{"formula": "BaCl2·6H2O", "sg": "P321", "case": "(11-21)-oriented surface", "xc": "ML-r2SCAN+rVV10", "surface energy γ [J/m2]": 0.34}
{"formula": "CuIn2Ge2N5", "sg": "Cc", "xc": "ML-r2SCANh", "remark": "without LO-TO splitting", "highest phonon wavenumber at q = 0 (without LO–TO splitting) [cm^-1]": 811}
{"formula": "TiN (110)/single-layer PbI2 junction", "xc": "ML-r2SCAN+rVV10", "energy per unit area to separate the interface into unrelaxed slabs [J/m2]": 1.61}
{"formula": "Li2Y2FeS5", "sg": "C2/m", "case": "O atom occupying a S lattice site (O_S)", "xc": "ML-HSE06", "remark": "further charges may be stable", "trap level E_t − E_v (+1/0) [eV]": 0.28}